According to ML-r²SCAN+rVV10 with HSE06 band edges, Ag(001)/calcite-structured CaCO3(10−14) has an n-type SBH of 3.50 eV. At the ML-r²SCAN+rVV10 with HSE06 band edges level, Cu3Au(111)/rock salt-structured BaO(001) shows an n-type SBH of 1.80 eV. At the ML-r²SCAN+rVV10 with HSE06 band edges level, La(111)/Al2O3(0001) (corundum type) shows an n-type SBH of 3.51 eV. According to ML-r²SCAN+rVV10 with HSE06 band edges, Cu3Au(111)/SiO2(100) (rutile type) has an n-type SBH of 2.55 eV. According to ML-r²SCAN+rVV10 with HSE06 band edges, Li(110) on LiTaO3(11−20) (lithium niobate structure) has an n-type SBH of 0.52 eV. According to ML-r²SCAN+rVV10 with HSE06 band edges, W(110) on SnO2(110) (rutile structure) has an n-type SBH of -0.35 eV. According to ML-r²SCAN+rVV10 with HSE06 band edges, Ag(001)/monazite-structured LaPO4(001) has an n-type SBH of 3.07 eV. At the ML-r²SCAN+rVV10 with HSE06 band edges level, Ru(0001) on SrSnO3(001) (orthorhombic perovskite structure) shows an n-type SBH of 0.33 eV. At the ML-r²SCAN+rVV10 with HSE06 band edges level, Ce(001) on AlPO4(10−12) (berlinite structure) shows an n-type SBH of 2.10 eV. According to ML-r²SCAN+rVV10 with HSE06 band edges, Pb(111)/rock salt-structured LiF(001) has an n-type SBH of 6.00 eV. At the ML-r²SCAN+rVV10 with HSE06 band edges level, Ir(111)/fluorite-structured PbF2(111) shows an n-type SBH of 2.92 eV. According to ML-r²SCAN+rVV10 with HSE06 band edges, W(110)/rhombohedral perovskite-structured LaAlO3(10−14) has an n-type SBH of 1.35 eV. At the ML-r²SCAN+rVV10 with HSE06 band edges level, CuAu(101) on Al2O3(01−12) (corundum structure) shows an n-type SBH of 4.38 eV. At the ML-r²SCAN+rVV10 with HSE06 band edges level, CuAu(101)/matlockite-structured LaOCl(001) shows an n-type SBH of 2.08 eV. According to ML-r²SCAN+rVV10 with HSE06 band edges, Ga(010) on Si2N2O(010) (sinoite structure) has an n-type SBH of 4.04 eV. At the ML-r²SCAN+rVV10 with HSE06 band edges level, Ru(0001) on ZrO2-ended BaZrO3(001) (cubic perovskite structure) shows an n-type SBH of 1.79 eV.